ML estimates for possibly hypothetical materials (not first-principles results):

compound	space group	system	method	remark	result
amorphous In38Ga25W22Pb15 oxide	-	-	ML-r²SCAN+rVV10	a learned potential made the glass	Young's modulus 65 GPa
melt-quenched amorphous Ga$_{0.51}$Si$_{0.05}$Te$_{0.3}$S$_{0.14}$	-	-	ML-hybrid DFT (HSE06)	a learned potential made the glass	predicted gap without tail states 1.97 eV
β-Al$_{1.5}$In$_{0.5}$O$_{3}$/β-Al$_{1.25}$Ga$_{0.75}$O$_{3}$ on a (001) β-Al$_{1.5}$In$_{0.25}$Ga$_{0.25}$O$_{3}$ substrate	-	-	an ML model of a dielectric-dependent hybrid + spin-orbit coupling	this method failed a lab check	hole barrier from the first layer into the second 0.04 eV
trigonal AgAu₂Sb₂Te	P3m1, No. 156	-	ML-DFT (r2SCAN)	-	plasma frequency 5.29 eV
MgCu electrode on SiO$_{2}$	-	-	ML-DFT (r2SCAN)	a learned potential made the glass; this method failed a lab check	effective work function 3.40 eV
amorphous SiO$_{2}$–HfO$_{2}$ dielectric stack incorporating a layer of Nb–Pb–O with cation fractions of 75% Nb and 25% Pb	-	-	ML-DFT (r2SCAN)	a learned potential made the glass; this method failed a lab check; the HfO2 is largely crystalline	threshold shift -0.364 V
orthorhombic Ta$_{2}$Ti$_{4}$O$_{13}$	#46	-	ML-r²SCANh	-	electronic permittivity 5.60
Na₆CoS₄	#186	Hᵢ center, in the growth that favours it most	ML-r²SCAN+rVV10 with HSE06 band edges	further charges may be stable	formation energy with Fermi level in mid gap 1.55 eV
orthorhombic CdCu$_{2}$SiTe$_{2}$H$_{2}$	#42	300 K	ML-DFT (r2SCAN)	-	isotopically pure lattice thermal conductivity 2.11 W/(m K)
La3Th2Sn3	P63/mcm	(0001) surface	ML-DFT (r2SCAN)	-	work function 2.80 eV
cubic PdCu$_{3}$(100)/trigonal CaMg$_{2}$As$_{2}$(0001) stack	-	-	ML-r²SCAN+rVV10 with HSE06 band edges	this method failed a lab check	electron barrier 0.88 eV
Na$_{2}$O(110) (antifluorite structure)–TiN(001) interface	-	-	ML-r²SCAN+rVV10 with HSE06 band edges	-	electron barrier -0.01 eV
melt-quenched amorphous Ge$_{0.67}$Bi$_{0.28}$Si$_{0.05}$O$_{1.86}$	-	-	ML-r²SCAN+rVV10	a learned potential made the glass	Young's modulus 49.2 GPa
rhombohedral ScLiSeS	#160	-	ML-DFT (r2SCAN)	-	bulk modulus 52 GPa
Ge(111)–Zr$_{5}$Pb$_{3}$ interface	-	-	ML-DFT (r2SCAN)	-	interface energy -0.34 J/m²
monolayer BiOI on 1T-TaSe2	-	-	ML-r²SCAN+rVV10 with HSE06 band edges	this method failed a lab check	electron barrier 0.20 eV
monoclinic Hf$_{6}$Li$_{2}$O$_{13}$	#12	-	ML-DFT (r2SCAN)	without LO-TO splitting	highest zone-center phonon frequency 819 cm-1
orthorhombic GaMg$_{2}$LiTe$_{4}$	#31	point defect $\mathrm{V_{Ga}}^{×}$, Ga-rich chemical potentials	ML-r²SCAN+rVV10	-	formation energy 3.67 eV
amorphous Sn45Ga24Hf19Nb12 oxide	-	-	ML-r²SCAN+rVV10	a learned potential made the glass	density 6.64 g/cm³
rhombohedral Gd$_{2}$(Mn$_{3}$H$_{2}$O$_{6}$)$_{3}$·6H$_{2}$O	#155	-	ML-r²SCAN+rVV10 and HSE06	-	electronic permittivity 3.51
AlGaN$_{2}$(0001)–NbH$_{2}$ interface	-	-	ML-r²SCAN with HSE06 band edges	this method failed a lab check	electron barrier 1.91 eV
(0001) hexagonal Al$_{3}$Hf$_{6}$N$_{4}$ surface	#194	-	ML-DFT (r2SCAN)	-	surface energy 1.74 J/m2
monoclinic C$_{16}$H$_{10}$	#14	point defect $\mathrm{V_{H}}^{×}$, H-rich chemical potentials	ML-DFT (r2SCAN)	-	formation energy 1.97 eV
(130) orthorhombic AlSmO$_{3}$ surface	#62	-	ML-r²SCAN+rVV10	4f levels left out	ionization energy 6.61 eV